Estimates, from a fitted model

# ML-estimated Debye temperature [K]; ML-estimated Vickers hardness [GPa]
LaIn₆Bi₆Pd₇ = 182 3.69
Nb₁.₀₃O₀.₆S₁.₄ = 302 5.6
Tb₃NiPd₃Ge₂ = 261 5.4
KCr₂As₂ = 230 2.96
SrTaS₂ (P-6m2, no. 187) = 314 4.84
CeSiNi = 265 5.2
LiCdSb = 241 2.06
Ni₂CsS₄ = 222 2.62
HfGaPt2 = 204 4.44
CaCu₂NSb = 264 4.24
Cd₂.₉₈Ho₀.₀₂Sb₁.₅Bi₀.₅ = 133 0.91
La2Mo0.7Ru0.3O6 = 353 5.5
KRh₄Sb₁₀Zn₂ = 252 5.1
MnAgI3 = 116 0.72
Er4In6Rh7 = 240 4.13
K₂RbTiCl₇ = 185 0.94
Na₀.₉₇K₀.₀₃F = 479 0.61
Ba₀.₄Sr₀.₆Pb₃ = 130 0.93
SrWO₃ = 437 9.8
Mg₀.₁Mn₀.₉ = 418 5.6
RhSn4 = 247 2.77
Ga₂Cu₂Sb (I4/mmm, no. 139) = 257 3.78
YSnV (P63mc) = 291 3.88
In₂Sn₂Se₄S₃ = 186 1.50
B₃NiMoO₆ = 708 15.4
AgIr₂Te₃.₇S₀.₃ = 148 2.57
MgNiSi₂ = 501 6.8
Cd(MnSn)₆ = 296 3.26
DyW2 = 261 6.7
Ni₀.₈₅Pd₀.₁₅ = 414 1.30
Ta₃Ga = 243 9.2
Sr₅In₂Bi₆ = 146 1.43